Hf2TaNi (space group P4/mmm) / ML-DFT-r2SCAN / states at Fermi level with spin-orbit coupling 0.78 per eV per atom
Cu2SnBi2 (space group P-1) / ML-DFT-r2SCAN / states at Fermi level with spin-orbit coupling 0.357 per eV per atom